Surrogate-model predictions

Crystal  Functional  Remark  Work of separation W_sep [J/m2]
Pm-3m ErMg (111)/P-3m1 ZrS2 (0001)  ML-predicted r²SCAN+rVV10  this method failed a lab check: work of separation  2.2
Im-3m V(110) on Pm-3m TbHg(100)  ML-predicted r²SCAN+rVV10  -  3.3
Pnma GdAlO3 (100)/Pnma CaTiO3 (001)  ML-predicted r²SCAN+rVV10  -  3
P-43m Cu3TaTe4 (110)/I4mm Pb2ZrTiO6 (100) [perovskite (110)]  ML-predicted r²SCAN+rVV10  -  0.8
Pd (111)–CaF2 (111) interface  ML-predicted r²SCAN+rVV10  this method failed a lab check: a work of adhesion's change between two substrates  0.6
Im-3m Li(111) on Cmcm NiB(110)  ML-predicted r²SCAN+rVV10  -  3
Fm-3m Ni (100)/P213 RuSi (100)  ML-predicted r²SCAN+rVV10  this method failed a lab check: work of separation  4.3
P63mc PbI2(0001) on P-3m1 Ag2BaS2(0001)  ML-predicted r²SCAN+rVV10  -  0.4
Pm-3m HoHg (111)/P3121 BaZnO2 (10-10)  ML-predicted r²SCAN+rVV10  this method failed a lab check: work of separation  2.9
P-6m2 MoC(10-10) on P6/mmm TaB2(10-12)  ML-predicted r²SCAN+rVV10  -  4.4
I4/mmm CaO2 (001)/R-3m KErS2 (10-14)  ML-predicted r²SCAN+rVV10  -  0.6
I41md NbP(001) on P4/mmm TiAlN2(110) [rock salt (100)]  ML-predicted r²SCAN+rVV10  -  2.6
Fm-3m Co (100)/Pm-3m KHgF3 (100)  ML-predicted r²SCAN+rVV10  this method failed a lab check: work of separation  2.4
R-3m Bi4Se3 (0001)/F-43m InP (111)B  ML-predicted r²SCAN+rVV10  this method failed a lab check: work of separation  0.4
Pnma LaGaO3 (001)/R-3m KPrO2 (10-14)  ML-predicted r²SCAN+rVV10  -  0.9
Ca (111)–SnO2 (101) interface  ML-predicted r²SCAN+rVV10  this method failed a lab check: a work of adhesion's change between two substrates  4.1
I4/mcm TiSb2 (112)/P63/mmc Ti3SiC2 (0001)  ML-predicted r²SCAN+rVV10  -  3.6
R-3m CuGaO2(01-12) on I-42d CuInSe2(110)  ML-predicted r²SCAN+rVV10  -  0.5
Pm-3m ScPt (111)/P63/mmc BN (0001)  ML-predicted r²SCAN+rVV10  this method failed a lab check: work of separation  0.5
Hf(0001) on Si-ended Mo3Si(110) (A15 structure)  ML-predicted r²SCAN+rVV10  this method has passed no lab check, and failed one on pairs that react  4.1
I4/mmm HfH2 (101)/Pnma Sb2S3 (100)  ML-predicted r²SCAN+rVV10  this method failed a lab check: work of separation  0.8
Fd-3m NdMg2 (100)/Cc Cu2SiS3 (010)  ML-predicted r²SCAN+rVV10  this method failed a lab check: work of separation  2
C2/m Pt3Si (10-1)/Pm-3m BaMoO3 (110)  ML-predicted r²SCAN+rVV10  -  1.7
Pnma CaH2 (100)/F-43m ZnSe (110)  ML-predicted r²SCAN+rVV10  -  0.7
P63/mmc Ta2GaC (0001)/R3c BiFeO3 (11-20)  ML-predicted r²SCAN+rVV10  this method failed a lab check: work of separation  4
P4/mcc TaTe4(100) on P-62m Pd2Ge(10-10)  ML-predicted r²SCAN+rVV10  -  1.4
Pnma TiSi (110)/Cmcm ZrSi (010)  ML-predicted r²SCAN+rVV10  -  2.3
P-3m1 PdTe2 (0001)/P-3m1 Zr5Te6 (10-10)  ML-predicted r²SCAN+rVV10  -  0.8
Fm-3m TiC (100)/P4/mmm FePt (001)  ML-predicted r²SCAN+rVV10  -  3.7
Fm-3m ErSb(100) on P63/mmc Ta3AlC2(0001)  ML-predicted r²SCAN+rVV10  -  2.5
Fm-3m Ca (110)/Pnma YF3 (010)  ML-predicted r²SCAN+rVV10  this method failed a lab check: work of separation  0.6
P-3m1 Ta2C (0001)/C2/m TaSb2 (001)  ML-predicted r²SCAN+rVV10  -  4.3